ML-r2SCAN+rVV10 shifted to the HSE06 gap gives Rb2Mg3Cl8 (C2/m) an Abbe number V_d of 52. ML-r2SCAN predicts that Ti5Te2Nb2 (Cmce) has an interband ε_2 at 5 eV of 9. ML-r2SCAN+U and HSE06 predicts that Al3CrO6 (Pc) has a peak electromechanical coupling k² of the shear thickness mode of 1 %. ML-r2SCAN+U predicts that AgGaV2O7 (P213) has a first-order pressure coefficient of the electronic gap of -29 meV/GPa. ML-r2SCAN predicts that WAl14 (P42/mnm) has a stiffness matrix element C11 of 163 GPa. ML-r2SCAN+rVV10 gives V2ZnSnTe2Se2 (C2) a Θ_D from the first moment of the phonon DOS of 286 K. ML-r2SCAN+rVV10 gives LaMgAsSe (Pmmn) a cell volume per atom of 26 A^3/atom. ML-r2SCAN predicts that Ni13Ag5PtRh3 (I4/mmm) has a bulk resistivity times mean free path along the axis where the product is largest of 17 ×10⁻¹⁶ Ω m². ML-r2SCAN gives RbCa2Y3In2Te8 (C2/m) a mass density of 5.0 g/cm³. ML-HSE06 + SOC gives the InP–Cd0.5625Mg0.4375S0.9375Te0.0625 heterointerface grown on InP(001) an estimated band gap E_g of InP of 1.4 eV. ML-r2SCAN predicts that Mg3GaN3 (C2/m) has a stiffness matrix element C12 of 79 GPa. ML-r2SCAN+rVV10 gives IrSe6Cl3 (R-3c) (at 300 K) a frequency at 90% cumulative lattice thermal conductivity of 99 cm-1.